Estimates for ideal, clean interfaces

compound; functional; interfacial work of separation [J/m²]
Fd-3m YPt2(111) on C2 Ni5Ge3(100); estimated r2SCAN+rVV10; 3.5
antifluorite sodium telluride (110) on a tetragonal PZT 50/50 (100) [perovskite (110)] substrate; estimated r2SCAN+rVV10; 0.81